Surrogate-model predictions

HfO2 (Pca21), S on O moving with a neighbouring V_O [-2], polar orthorhombic / estimated r2SCAN / migration enthalpy: 3.27 eV
3C-SiC (F-43m), Pd on Si's site next to Re on C's site / ML-estimated HSE06 (remark: shallow levels aren't counted) / ε(0/-1) above the valence band maximum: 2.14 eV
InGaZnO4 (P2/m), complex of the Fe interstitial and Ga on the O sublattice at nearest-neighbour separation, an ordered alloy / surrogate HSE06 (remark: shallow levels aren't counted) / thermodynamic +7/+5 level above the valence band: 0.54 eV
monoclinic ZrO2, one Nb atom in place of a host Zr atom with O occupying one Zr site as its nearest neighbour / estimated HSE06 (remark: shallow levels aren't counted) / +3/+2 level relative to the VBM: 0.9 eV
wurtzite GaN (P63mc), 1NN complex of one Br atom in place of a host N atom with the Sr_Ga substitutional defect / ML-estimated HSE06 (remark: shallow levels aren't counted) / transition level above valence band (+2/+1): 0.04 eV
α-Al2O3, Ni on Al moving with a neighbouring V_Al carrying total charge -4 / ML-predicted HSE06 / energy barrier for diffusion (excluding formation): 2.3 eV